Estimated by a model fitted to DFT

| compound | case | functional | migration barrier [eV] |
|---|---|---|---|
| zircon-type ZrSiO4 | S_i diffusion, +2 charge state | ML-HSE06 hybrid DFT | 1.37 |
| 3C-carborundum | diffusion of C-site Mo via C vacancies, +3 charge state | estimated r2SCAN meta-GGA | 5.82 |
| β-gallia | Pd_i diffusion, +2 charge state | ML-predicted r2SCAN meta-GGA | 0.78 |
| orthorhombic disilicon dinitride oxide | diffusion of N-site Ga via N vacancies, +1 charge state | ML-predicted HSE06 hybrid DFT | 3.99 |
| rutile germanium oxide | diffusion of O-site Se via O vacancies, +2 charge state | surrogate r2SCAN meta-GGA | 2.71 |
| gallium(III) nitride | Mo_i diffusion, +4 charge state | surrogate r2SCAN meta-GGA | 1.72 |
| monoclinic zirconium oxide | Al_i diffusion, +3 charge state | ML-predicted r2SCAN meta-GGA | 2.25 |
| diamond-cubic carbon | Al_i diffusion, neutral | ML-estimated r2SCAN meta-GGA | 1.84 |
| anatase titania | Ge_i diffusion, +2 charge state | ML-predicted r2SCAN meta-GGA | 1.14 |
| copper | diffusion of Cu-site O via Cu vacancies | ML-estimated r2SCAN meta-GGA | 0.77 |
| wurtzite beryllia | P_i diffusion, -1 charge state | surrogate r2SCAN meta-GGA | 1.52 |
| zircon-type hafnium orthosilicate | Mn_i diffusion, neutral | estimated r2SCAN meta-GGA | 0.61 |